Estimates for ideal, clean interfaces

orthorhombic perovskite SrRuO3(010) grown on cubic RbGeI3(110) by estimated r²SCAN+rVV10 (remark: this method failed a lab check: work of separation) => work of separation W_sep 0.52 J/m^2
cubic TmAu(110) grown on orthorhombic PtGe(001) by estimated r²SCAN+rVV10 => work of separation W_sep 2.74 J/m^2
P4/nmm LaSF(001) on Pnma AlO2H(100) by estimated r²SCAN+rVV10 => work of separation W_sep 0.34 J/m^2
α-Al(111) grown on hexagonal SrPd5(0001) by estimated r²SCAN+rVV10 => work of separation W_sep 4.3 J/m^2
hexagonal Be(10-10) grown on L10 NbIr(101) by estimated r²SCAN+rVV10 => work of separation W_sep 4.34 J/m^2
R-3 MnTiO3(01-12) on P43212 SiO2(001) by estimated r²SCAN+rVV10 => work of separation W_sep 2.69 J/m^2
delafossite PtCoO2(0001) grown on hexagonal Co(0001) by estimated r²SCAN+rVV10 => work of separation W_sep 5.58 J/m^2
cubic GaSb(100) grown on cubic ScNiSb(100) by estimated r²SCAN+rVV10 => work of separation W_sep 2.29 J/m^2
bcc Mo(111) grown on rhombohedral KDyS2(10-14) by estimated r²SCAN+rVV10 (remark: this method failed a lab check: work of separation) => work of separation W_sep 1.57 J/m^2
tetragonal Ti5Te4(110) grown on hexagonal Be(0001) by estimated r²SCAN+rVV10 => work of separation W_sep 1.04 J/m^2
P3112 V6C5(0001) on Fddd TiGe2(001) by estimated r²SCAN+rVV10 => work of separation W_sep 4.37 J/m^2
R-3 MgTiO3(01-12) on I4/mmm RbAgO(110) by estimated r²SCAN+rVV10 => work of separation W_sep 0.62 J/m^2
PbFCl-type NdSF(001) grown on zircon-type HfSiO4(101) by estimated r²SCAN+rVV10 => work of separation W_sep 0.95 J/m^2
cubic TaIr3(110) grown on orthorhombic Y4C5(010) by estimated r²SCAN+rVV10 => work of separation W_sep 4.26 J/m^2
Fm-3m NaI(100) on R-3m CdCl2(0001) by estimated r²SCAN+rVV10 => work of separation W_sep 0.16 J/m^2
α-CdP2(010) grown on rhombohedral Ga2O3(01-12) by estimated r²SCAN+rVV10 => work of separation W_sep 0.79 J/m^2
monoclinic TaSe3(001) grown on rhombohedral PdCoO2(01-12) by estimated r²SCAN+rVV10 => work of separation W_sep 0.66 J/m^2
R-3m PtTe(0001) on I41/amd HfSiO4(101) by estimated r²SCAN+rVV10 (remark: this method failed a lab check: work of separation) => work of separation W_sep 0.61 J/m^2
cubic Mo3Ga(110) grown on cubic SrHg(111) by estimated r²SCAN+rVV10 => work of separation W_sep 2.43 J/m^2
Pu2C3-type Y2C3(100) grown on tetragonal SrNb4O6(001) by estimated r²SCAN+rVV10 => work of separation W_sep 1.72 J/m^2
Pnnm CuSe2(010) on Immm V3B4(001) by estimated r²SCAN+rVV10 => work of separation W_sep 3.17 J/m^2
Pm-3m LaMg(110) on P6/mmm AlB2(10-12) by estimated r²SCAN+rVV10 => work of separation W_sep 2.98 J/m^2
C40 TaGe2(10-10) grown on CaFe2O4-type SrIn2O4(001) by estimated r²SCAN+rVV10 (remark: this method failed a lab check: work of separation) => work of separation W_sep 1.99 J/m^2
β′-TaRu(101) grown on cubic RbCl(100) by estimated r²SCAN+rVV10 (remark: this method failed a lab check: work of separation) => work of separation W_sep 0.66 J/m^2